Values estimated by a neural network for real and hypothetical materials:

Co2Si/Si(110) interface, with Sr segregated at the interface by ML-r2SCAN with HSE06 band edges (remark: this method failed a lab check) -> electron barrier 0.34 eV
CaMg2/H-terminated diamond(001) interface by ML-r2SCAN with HSE06 band edges (remark: this method failed a lab check) -> electron barrier 3.94 eV
Ti4P3 on GaN(10-10) by ML-r2SCAN with HSE06 band edges (remark: this method failed a lab check) -> electron barrier 0.76 eV
TiAl3/Si(111) interface by ML-r2SCAN with HSE06 band edges (remark: this method failed a lab check) -> electron barrier 0.42 eV
Lu5Si3 on H-terminated diamond(001) by ML-r2SCAN with HSE06 band edges (remark: this method failed a lab check) -> electron barrier 4.35 eV
HfC/Si(111) interface, with F segregated at the interface by ML-r2SCAN with HSE06 band edges (remark: this method failed a lab check) -> electron barrier 0.36 eV
Ti5Sn3 on GaN(000-1) by ML-r2SCAN with HSE06 band edges (remark: this method failed a lab check) -> electron barrier 0.84 eV
RuB2/O-terminated diamond(001) interface by ML-r2SCAN with HSE06 band edges (remark: this method failed a lab check) -> electron barrier 3.09 eV
TaNi2/Ga2AsP(001) interface by ML-r2SCAN with HSE06 band edges (remark: this method failed a lab check) -> electron barrier 1.05 eV
SnP3/BP(001) interface by ML-r2SCAN with HSE06 band edges (remark: this method failed a lab check) -> electron barrier 0.80 eV
TiB2/AlN(0001) interface by ML-r2SCAN with HSE06 band edges (remark: this method failed a lab check) -> electron barrier 3.34 eV
HfSn/GaAs(110) interface by ML-r2SCAN with HSE06 band edges (remark: this method failed a lab check) -> electron barrier 0.50 eV
ZrVSi on O-terminated diamond(001) by ML-r2SCAN with HSE06 band edges (remark: this method failed a lab check) -> electron barrier 3.41 eV
Ti3Sb/AlGaN2(000-1) interface by ML-r2SCAN with HSE06 band edges (remark: this method failed a lab check) -> electron barrier 1.13 eV
TiCu/SiGe(001) interface by ML-r2SCAN with HSE06 band edges (remark: this method failed a lab check) -> electron barrier 0.50 eV
TiPt8/BeTe(001) interface by ML-r2SCAN with HSE06 band edges (remark: this method failed a lab check) -> electron barrier 2.07 eV